Surrogate-model predictions

ML-estimated r2SCAN+rVV10 predicts that R-3c InF3(0001) on R-3m Ba3As2O8(0001) has a work of separation of 0.5 J/m².
ML-estimated r2SCAN+rVV10 predicts that a film of Ni3C (10-14) on Nb4AlC3 (0001) has a work of separation of 4.7 J/m².
ML-estimated r2SCAN+rVV10 predicts that Fm-3m Cu(110) on C2/c Cu6Sn5(001) has a work of separation of 2.7 J/m².
ML-estimated r2SCAN+rVV10 predicts that a film of Ca (111) on CuRhO2 (10-14) (remark: this method failed a lab check: work of separation) has a work of separation of 4.5 J/m².
ML-estimated r2SCAN+rVV10 gives a film of Cu (110) on Ag2F (01-11) a work of separation of 2 J/m².
ML-estimated r2SCAN+rVV10 predicts that a film of hexagonal CdS (0001)B on SrMg2Sb2 (0001) has a work of separation of 1 J/m².
ML-estimated r2SCAN+rVV10 predicts that a film of Pt3Ge (101) on NaCl (110) (remark: this method failed a lab check: work of separation) has a work of separation of 0.6 J/m².
ML-estimated r2SCAN+rVV10 predicts that the Mo-terminated MoB2 (0001)–Rh (111) interface (remark: this method has passed no lab check, and failed one on pairs that react) has a work of separation of 5.5 J/m².
ML-estimated r2SCAN+rVV10 predicts that a film of Sn (101) on YH2 (111) has a work of separation of 1.4 J/m².
ML-estimated r2SCAN+rVV10 gives Zn(0001) on VN(001) (rock salt structure) (remark: this method has passed no lab check, and failed one on pairs that react) a work of separation of 1.1 J/m².
ML-estimated r2SCAN+rVV10 predicts that a film of Y2C3 (100) on AlGaAs2 (001) [zincblende (100)] (remark: this method failed a lab check: work of separation) has a work of separation of 2.1 J/m².
ML-estimated r2SCAN+rVV10 predicts that a film of TiB2 (0001) on Zn (0001) has a work of separation of 3.4 J/m².